Values estimated by a neural network for possibly hypothetical materials (not simulated directly).

Task: estimate the ML-r2SCAN+rVV10 with HSE06 band edges result for Fm-3m PbS(100) on R-3m B6As(01-12).
Answer: ΔEv (PbS relative to B₆As) 1.44 eV

Task: estimate the ML-r2SCAN+rVV10 with HSE06 band edges result for the monoclinic tantalum pentoxide (100)/orthorhombic platinum tetrafluoride (010) heterointerface.
Answer: ΔEv (Ta₂O₅ relative to PtF₄) 0.32 eV

Task: estimate the ML-r2SCAN+rVV10 with HSE06 band edges result for the cubic zinc sulfide (110)/trigonal Ho₂O₂Se(0001) heterointerface (remark: 4f levels left out).
Answer: ΔEv (ZnS relative to Ho₂O₂Se) -0.89 eV

Q: What does ML-r2SCAN+rVV10 with HSE06 band edges give for the cubic barium sulfide (100)/orthorhombic calcium bromide (100) heterointerface?
A: The ΔEv (BaS relative to CaBr₂) is 2.61 eV.

Task: estimate the ML-r2SCAN+rVV10 with HSE06 band edges result for the triclinic HZO(110) [baddeleyite (110)]/orthorhombic antimony selenide (100) heterointerface.
Answer: ΔEv (HfZrO₄ relative to Sb₂Se₃) -1.98 eV

Q: What does ML-r2SCAN+rVV10 with HSE06 band edges give for the rhombohedral chromium tribromide (0001)/cubic silicon(111) heterointerface?
A: The ΔEv (CrBr₃ relative to Si) is -1.76 eV.

Task: estimate the ML-r2SCAN+rVV10 with HSE06 band edges result for the ferroelectric orthorhombic hafnium oxide (110)/rhombohedral ScAlCO(011̄2) heterointerface.
Answer: ΔEv (HfO₂ relative to ScAlCO) -4.08 eV

Task: estimate the ML-r2SCAN+rVV10 with HSE06 band edges result for the orthorhombic scandium(III) selenide (001)/chalcopyrite copper aluminum ditelluride (110) heterointerface.
Answer: ΔEv (Sc₂Se₃ relative to CuAlTe₂) -0.50 eV

Task: estimate the ML-r2SCAN+rVV10 with HSE06 band edges result for Fd-3m ZnGa2O4(110) on P4/nmm PbBrF(001).
Answer: ΔEv (ZnGa₂O₄ relative to PbBrF) -0.81 eV

Q: What does ML-r2SCAN+rVV10 with HSE06 band edges give for P-3m1 La2O2S(01-11) on R3c Ag3AsSe3(11-20)?
A: The ΔEv (La₂O₂S relative to Ag₃AsSe₃) is -1.56 eV.

Q: What does ML-r2SCAN+rVV10 with HSE06 band edges give for the hexagonal copper aluminum oxide (101̄0)/cubic zinc sulfide (110) heterointerface?
A: The ΔEv (CuAlO₂ relative to ZnS) is 0.18 eV.

Task: estimate the ML-r2SCAN+rVV10 with HSE06 band edges result for P-3m1 Ge2As2Te5(0001) on Fm-3m PbSe(110).
Answer: ΔEv (Ge₂As₂Te₅ relative to PbSe) -0.10 eV

Q: What does ML-r2SCAN+rVV10 with HSE06 band edges give for the orthorhombic TcP₃(100)/trigonal praseodymium oxyselenide (0001) heterointerface (remark: 4f levels left out)?
A: The ΔEv (TcP₃ relative to Pr₂O₂Se) is 0.80 eV.

Q: What does ML-r2SCAN+rVV10 with HSE06 band edges give for the cubic strontium titanate (100)/scheelite-type SrZnF₄(001) heterointerface?
A: The ΔEv (SrTiO₃ relative to SrZnF₄) is 2.72 eV.

Q: What does ML-r2SCAN+rVV10 with HSE06 band edges give for P63mc BeO(10-10) on Cmc21 Ag2GeS3(100)?
A: The ΔEv (BeO relative to Ag₂GeS₃) is -2.52 eV.

Task: estimate the ML-r2SCAN+rVV10 with HSE06 band edges result for the cubic ScAuSn(100)/rhombohedral Ga₇Te₁₀(011̄2) heterointerface.
Answer: ΔEv (ScAuSn relative to Ga₇Te₁₀) 0.94 eV